Calculated results with some random noise added

{"formula": "monoclinic HfO2", "case": "O-site F with an adjacent O vacancy carrying total charge +1", "xc": "approximate r2SCAN", "migration barrier (within the (1 0 0) plane) [eV]": 2.92}
{"formula": "4H-SiC", "case": "vacant Si site next to a H_i interstitial", "xc": "approximate HSE06", "remark": "v_Si–H_i can rearrange into a lower defect; v_Si can rearrange into a lower defect", "energy lowering upon pairing, v_Si(-1) + H_i(-1) → v_Si–H_i(-2) [eV]": 3.85}
{"formula": "α-Al2O3", "sg": "R-3c", "case": "Zr_Al substitution", "xc": "approximate HSE06", "0/-1 level relative to the VBM [eV]": 7.18}
{"formula": "zinc-blende SiGe", "case": "C on Si's site next to interstitial O, an ordered alloy", "xc": "approximate HSE06", "remark": "C_Si–O_i(0) can rearrange into a lower defect; C_Si(0) can rearrange into a lower defect", "energy gain upon C_Si(0) + O_i(0) → C_Si–O_i(0) [eV]": 0.45}
{"formula": "wurtzite AlN", "case": "one Ga atom in place of a host Al atom and a single Hf atom replacing Al side by side", "xc": "approximate HSE06", "neutral binding energy [eV]": 0.09}
{"formula": "Hf0.5Zr0.5O2 in hafnia's polar orthorhombic form, with Hf and Zr in alternate (001) planes", "case": "nearest-neighbour configuration of Si at a site normally held by Hf and a single Mg atom replacing Hf", "xc": "approximate HSE06", "remark": "the host may rearrange around Mg_Hf–Si_Hf(+1); a lower state of Mg_Hf–Si_Hf(+1) may be missing; the host may rearrange around Mg_Hf–Si_Hf(0)", "transition level for +1/0 relative to the VBM [eV]": 0.68}
{"formula": "silicon", "case": "Ga_Si-Pt_Si complex", "xc": "approximate HSE06", "0/-1 level below the conduction band minimum [eV]": 0.36}
{"formula": "LiTaO3", "case": "interstitial Ag with charge +1, rhombohedral", "xc": "approximate r2SCAN", "long-range migration barrier (in all three dimensions) [eV]": 1.94}
{"formula": "wurtzite GaN", "case": "F-on-N substitution adjacent to a single Mn atom replacing Ga", "xc": "approximate HSE06", "binding energy (positive if they attract) (Fermi level at the valence band's top) [eV]": -0.93}
{"formula": "SiO2", "case": "+1 state of interstitially diffusing Fe, α-quartz, unpaired electrons: 3", "xc": "approximate r2SCAN", "migration enthalpy (along [0 0 1]) [eV]": 0.43}
{"formula": "monoclinic ZrO2", "case": "Al at a site normally held by Zr paired with the Mg-on-Zr substitution at nearest-neighbour distance", "xc": "approximate HSE06", "remark": "the host may rearrange around Al_Zr–Mg_Zr(0); the host may rearrange around Al_Zr–Mg_Zr(-1)", "charge transition level (0/-1) below the conduction band minimum [eV]": 4.09}
{"formula": "alpha-quartz GeO2", "case": "nearest-neighbor pair of substitutional N on the O sublattice and a N_O substitution", "xc": "approximate HSE06", "binding energy of the neutral pair [eV]": 1.15}
{"formula": "Si3N4", "sg": "P63/m", "case": "As migration by the interstitial mechanism, β-phase, charge -1", "xc": "approximate r2SCAN", "energy barrier for diffusion (excluding formation) (along [0 0 1]) [eV]": 0.09}
{"formula": "InGaAs2", "sg": "P-4m2", "case": "F atom at an interstitial site carrying total charge -1, ordered zinc-blende", "xc": "approximate r2SCAN", "remark": "The lowest form's or the saddle's largest moves, in the smaller cell and then in HSE06, add up to over 0.8 Å, so HSE06's value is less sure", "migration enthalpy (within the (0 0 1) plane) [eV]": 0.68}
{"formula": "cubic Y2O3", "sg": "Ia-3", "case": "complex of Hf at a site normally held by Y and one Hf atom in place of a host Y atom at nearest-neighbour separation", "xc": "approximate HSE06", "remark": "at or just beyond a band edge in HSE06", "transition level for -1/-2 relative to the VBM [eV]": 5.68}
{"formula": "BAs", "sg": "F-43m", "case": "Te(As) diffusing via V(As) with charge -2, zinc-blende", "xc": "approximate r2SCAN", "remark": "In r2SCAN the search met a form with two or more host atoms on other elements' sites, 8.0 eV under the path's top; The r2SCAN search in 64 sites also met a path whose top is at only about 7.8 eV; The program warned of excitonic_instability at the lowest form or on the highest hop, so an electronic state may not be the lowest", "kinetic barrier to long-range diffusion (in all three dimensions) [eV]": 8.77}